Estimates, from a fitted model

# ML-estimated ΔH_f [eV per atom]; ML-estimated bulk modulus [GPa]
Na2CuO2 = -1.4 64
Pr3Si2S8H = -1.6 58
Ni2Ru = 0.05 240
EuTi2Cl10 = -2.0 14.0
hexagonal Ti4Sn (P63/mmc) = -0.30 112
Cs2ZrAsCl9 = -1.8 11.6
Ag8SnTe6 = -0.17 41.6
Ag0.8Sb0.2 = 0.01 80
Zn0.99Cu0.01O = -1.8 141
Co4Si13 = -0.22 142
Ba3MnSO6 = -2.6 65
K2Zn3Br8 = -1.4 13.5
ScS0.1Se0.9Cl = -2.1 31.2
AgHoF4 = -3.3 88
Ca3Fe2As4O16 = -2.1 90
WSeBr4 = -0.52 12.1